# Values estimated by a neural network

When ZnₓMg₁₋ₓTe (x = 0.8125)/Al₀.₉₃₇₅Ga₀.₀₆₂₅As₀.₈₁₂₅Sb₀.₁₈₇₅ (substrate: GaSb(001)) is calculated with ML-HSE06 with spin–orbit coupling (remark: this method failed a lab check), the valence-band edge of Zn₀.₈₁₂₅Mg₀.₁₈₇₅Te above that of Al₀.₉₃₇₅Ga₀.₀₆₂₅As₀.₈₁₂₅Sb₀.₁₈₇₅ is -0.23 eV.
We ran ML-r2SCAN+U on Cu₂₀Fe₂O₁₃ [C2, no. 5] (remark: without LO-TO splitting) and found that its top zone-centre optical mode is 721 1/cm.
When the point defect Fe_Zn in Cu₄CdZnGe₂S₈ [P4̄2m, no. 111] is calculated with ML-r2SCAN+rVV10 with HSE06 band edges (remark: further charges may be stable), the (+1/0) defect level above the top of the valence band is 0.30 eV.
When NaTaO3/BiInO3 on SrTiO3(001) is calculated with an ML model of a dielectric-dependent hybrid with spin–orbit coupling (remark: this method failed a lab check), the valence-band edge of NaTaO₃ above that of BiInO₃ is -1.12 eV.
When hexagonal Co(0001) on monoclinic Cu₂SnS₃(010) is calculated with ML-r2SCAN+rVV10 with HSE06 band edges (remark: this method failed a lab check), the n-type Schottky barrier height is -0.18 eV.
When the point defect Al_Ge in clinopyroxene CaMgGe₂O₆ is calculated with ML-r2SCAN with HSE06 band edges (remark: further charges may be stable), the (0/−1) defect level above the top of the valence band is 1.37 eV.
We ran ML-HSE06 with spin–orbit coupling on InP₁₋ₓSbₓ (x = 0.3125)/InAs₁₋ₓPₓ (x = 0.1875) (substrate: GaSb(001)) (remark: this method failed a lab check) and found that its valence-band edge of InP₀.₆₈₇₅Sb₀.₃₁₂₅ above that of InAs₀.₈₁₂₅P₀.₁₈₇₅ is 0.17 eV.
We ran ML-r2SCAN and r2SCAN+rVV10 on RbNdPbSe₅ [P422, no. 89] and found that its ε(0) is 15.1.
When Ba₂AgAu₆Si [R3̄m, no. 166] is calculated with ML-DFT (r2SCAN), the modulus of rigidity is 17.9 GPa.
When a-(Al₀.₆₃La₀.₃₇)₂O₃ is calculated with ML-r2SCAN with HSE06's shift (remark: a learned potential made the glass; this method failed a lab check), the predicted optical gap E_opt from Tauc extrapolation is 5.89 eV.
We ran ML-DFT (r2SCAN) on a crystalline Ir₃Ru/a-Al₂O₃ gate stack (remark: a learned potential made the glass; this method failed a lab check) and found that its metal gate effective work function is 5.26 eV.
We ran ML-HSE06 with spin–orbit coupling on Al0.1875Ga0.8125As0.6875P0.3125/Zn0.75Mg0.25Se on In0.125Ga0.875As(001) (remark: this method failed a lab check) and found that its valence-band edge of Al₀.₁₈₇₅Ga₀.₈₁₂₅As₀.₆₈₇₅P₀.₃₁₂₅ above that of Zn₀.₇₅Mg₀.₂₅Se is 0.99 eV.
We ran ML-DFT (r2SCAN) on a (101̄1)-oriented surface of Hf₄InBi₄Ru₅Pt₆ [R3̄m, no. 166] and found that its E_surf is 1.27 J/m^2.
When a-Si₂₁.₃Mg₁₁.₈Al₅O₆₁.₉ is calculated with an ML model of a learned potential, the mass density is 2.50 g cm⁻³.
We ran ML-DFT (r2SCAN) on nickel pyrovanadate [C2/c, no. 15] and found that its average electron effective mass is 5.4 m_e.
When a dilute Ga solute in Ti [P63/mmc] is calculated with ML-DFT (r2SCAN), the heat of solution with respect to the pure elemental solute is -1.15 eV.
When Ba₂CaBi₂ [Cmc2₁, no. 36] is calculated with ML-r2SCAN+rVV10 (remark: without LO-TO splitting), the top zone-centre optical mode is 188 1/cm.
We ran ML-DFT (PBEsol) on Ca₆Ni₂CuN₃ [R3̄, no. 148] and found that its modulus of rigidity is 31.0 GPa.
When I41md TaAs(001) on F-43m TiPtSn(100) is calculated with ML-r2SCAN+rVV10 (remark: this method failed a lab check), the work of separation is 3.59 J/m^2.
We ran ML-DFT (r2SCAN) on a (111)-oriented surface of Ba₈Mn₈CuNi₇Ge₁₆ [P4mm, no. 99] and found that its E_surf is 0.82 J/m^2.
We ran ML-r2SCANh on strontium dichromate [P6̄, no. 174] and found that its formation enthalpy is -2.13 eV/atom.
We ran ML-r2SCAN+rVV10 on Sn at infinite dilution in bismuth [R3̄m, no. 166] and found that its heat of solution with respect to the pure elemental solute is 0.24 eV.
We ran ML-RPBE on a (101)-oriented surface of Pt₃TlAs [P4mm, no. 99] and found that its E_ads of CO (RPBE) is -1.39 eV.